Estimates, from a fitted model

Columns: ML-estimated band gap energy [eV]; ML-estimated linear thermal expansion coefficient [10⁻⁶/K]; ML-estimated melting temperature T_m [K]; ML-estimated bulk modulus B [GPa]
ZnAgAsS4: 2.11, 11, 862, 36
As0.04P0.96: 0.51, 10, 797, 24
Cs2YI5: 3.89, 35, 966, 11
MoSe1.632Li0.068Te0.32: 1.23, 10, 1434, 46
ordered Ba0.5Ca0.5Bi2O4: 2.79, 15, 1219, 39
Si0.78Sn0.22: 0.80, 3.5, 1187, 80
KInS2O6: 4.82, 24, 891, 27
Li2TiSi3O9: 4.22, 8, 1384, 90
BiI0.29Br0.71 (space group C2/m, #12): 0.19, 27, 628, 20
ZnGeAg2Se4: 1.61, 6.5, 1082, 51
Tb0.04Bi0.96VO4: 2.59, 9, 1232, 80
Ba2Ge3P2Se8: 2.05, 14, 1071, 26
Li3V0.3P0.7O4: 4.21, 16, 1235, 63
Mg2Ge0.86Si0.14: 0.70, 15, 1338, 54
Rb2In2Br6: 2.70, 31, 642, 15
Ag3As0.68Sb0.32S3: 1.97, 17, 749, 29